Estimates, from a fitted model

For each compound: ML-estimated Debye characteristic temperature [K]; ML-estimated melting point T_m [kelvin]; ML-estimated bulk modulus [GPa]; ML-estimated volume per atom [Å³]; ML-estimated thermal conductivity [W/(m K)]
Ca2Ge2Li2Sr, 323 1280 38.6 25.0 1.6
I4/mmm Cu10V2Y, 326 1194 132 13.35 18
AgGeY, 336 1752 93 20.4 2.4
Mo5Si0.8P2.2, 445 2113 253 14.09 12
Er0.9Tb0.1Co10Mo2, 423 1555 197 12.61 12
Ge7W3, 453 1741 182 15.41 18
LaPt0.7Ge3.3, 291 1457 99 20.6 18
V2Sn2O9, 413 1452 66 14.28 6.8
F, 157 78.0 4.01 15.15 2.3
In2Ru3Y, 280 1825 150 18.29 15
P4/nmm As2FeY, 303 1578 93 18.40 4.7
AlSnSr, 225 1279 41.4 28.8 11
CuH2KO5V, 356 915 40.7 11.88 1.8
Re0.94Fe0.06, 401 2997 373 14.52 32